Machine-learning estimates, not calculations

At the ML-DFT-r2SCAN level, migration of the S_Te–V_Te pair in zinc-blende ZnTe (q=+2) shows a migration barrier of 1.43 eV.

According to estimated DFT-r2SCAN, migration of the As_O–V_O pair in zircon-type hafnium orthosilicate (q=+1) has a migration barrier of 2.8 eV.

According to ML-estimated DFT-r2SCAN, interstitial Ru (Ru_i) diffusion in tetragonal zirconium dioxide (q=+4) has a migration barrier of 2.69 eV.

According to surrogate DFT-HSE06, interstitial W (W_i) diffusion in bixbyite scandia (q=+6) has a migration barrier of 2.48 eV.

According to ML-DFT-HSE06, interstitial Sn (Sn_i) diffusion in rhombohedral yttrium oxyfluoride (q=0) has a migration barrier of 1.42 eV.

At the estimated DFT-r2SCAN level, interstitial Ga (Ga_i) diffusion in rhombohedral LAO (q=+3) shows a migration barrier of 1.01 eV.

At the ML-estimated DFT-r2SCAN level, interstitial W (W_i) diffusion in zinc-blende aluminum arsenide (q=+1) shows a migration barrier of 1.47 eV.

At the ML-DFT-r2SCAN level, migration of the Cd_Ga–V_Ga pair in zinc-blende gallium antimonide (q=-2) shows a migration barrier of 1.82 eV.

At the ML-estimated DFT-r2SCAN level, C migration by the vacancy mechanism in CdTe (space group F-43m) (zinc-blende, on Te's site, paired with a vacancy of Te, charge 0) shows a migration barrier of 1.6 eV.

According to surrogate DFT-r2SCAN, migration of the As_Si–V_Si pair in 3C-silicon carbide (q=+2) has a migration barrier of 6.6 eV.

According to ML-DFT-HSE06, Hf migration by the interstitial mechanism in Y2O3 (space group Ia-3) (bixbyite, charge +4) has a migration barrier of 2.1 eV.

According to ML-DFT-HSE06, interstitial Br (Br_i) diffusion in zinc-blende boron arsenide (q=-1) has a migration barrier of 1.61 eV.

According to ML-estimated DFT-r2SCAN, interstitial N (N_i) diffusion in monoclinic hafnia (q=-3) has a migration barrier of 2.28 eV.

At the ML-DFT-HSE06 level, migration of the Si_N–V_N pair in wurtzite aluminum nitride (q=0) shows a migration barrier of 5.04 eV.

At the ML-predicted DFT-r2SCAN level, migration of the Cl_N–V_N pair in rock-salt titanium mononitride shows a migration barrier of 3.57 eV.

According to ML-predicted DFT-HSE06, migration of the Re_Ti–V_Ti pair in anatase titania (q=-1) has a migration barrier of 2.88 eV.

According to estimated DFT-HSE06, W migration by the vacancy mechanism in GaN (space group P63mc) (wurtzite, on Ga's site, paired with a vacancy of Ga, charge 0) has a migration barrier of 3 eV.

According to ML-predicted DFT-r2SCAN, interstitial Co (Co_i) diffusion in α-quartz germania (q=+1) has a migration barrier of 0.31 eV.

At the ML-predicted DFT-r2SCAN level, Hf migration by the vacancy mechanism in Si (space group Fd-3m) (diamond-cubic, on Si's site, paired with a vacancy of Si, charge +1) shows a migration barrier of 2.09 eV.

At the ML-DFT-r2SCAN level, interstitial Pt (Pt_i) diffusion in fluorite-type calcium fluoride (q=0) shows a migration barrier of 1.06 eV.

According to surrogate DFT-r2SCAN, interstitial vanadium diffusion in garnet Y3Al5O12 (q=0) has a migration barrier of 0.84 eV.

According to ML-estimated DFT-HSE06, interstitial Co (Co_i) diffusion in rhombohedral lithium tantalate (q=+3) has a migration barrier of 2.47 eV.

According to ML-estimated DFT-HSE06, interstitial Co (Co_i) diffusion in orthorhombic disilicon dinitride oxide (q=+2) has a migration barrier of 0.47 eV.

At the estimated DFT-r2SCAN level, Ru migration by the interstitial mechanism in ZnS (space group F-43m) (zinc-blende, charge +2) shows a migration barrier of 1.23 eV.